Machine-learning estimates, not calculations

- 4H-silicon carbide in #186, As_Si–Be_C: ML-HSE06 hybrid DFT binding energy (positive if they attract) (Fermi level at mid-gap) 1.91 eV
- baddeleyite-type hafnium oxide, S_O–Cr_i: ML-predicted HSE06 hybrid DFT binding energy (positive if they attract) (between neutral defects) 0.62 eV
- rutile titanium dioxide, V_Ti–Co_i: ML-predicted HSE06 hybrid DFT binding energy (positive if they attract) (v_Ti(-4) + Co_i(+2) → v_Ti–Co_i(-2)) 1.46 eV
- zircon-type hafnium silicate, Y_Hf–Cu_i: surrogate HSE06 hybrid DFT binding energy (positive if they attract) (Y_Hf(-1) + Cu_i(+2) → Y_Hf–Cu_i(+1)) 1 eV